# Machine-learning estimates for real and hypothetical materials (not first-principles results)

When Li2Mn3PtRh3O14 (P-1, No. 2) is calculated with ML-r²SCAN+U, the formation energy is -1.45 eV per atom. We ran ML-r²SCAN with HSE06 band edges on Mg on S's site in FeAsS (P21/c) (remark: further charges may be stable) and found that its transition level above valence band (0/-1) is 0.67 eV. When the Sr_Ru + Ru_Sr antisite pair in Sr2GdRuO6 (strontium gadolinium ruthenium oxide) (C2/m, No. 12) (charge: 0) is calculated with ML-r²SCAN, the energy to exchange two nearby atoms is 4.18 eV. We ran ML-r²SCAN+rVV10 on 1L HfSe2 in contact with Cu3Au(111) and found that its unrelaxed work of separation is 0.75 J/m².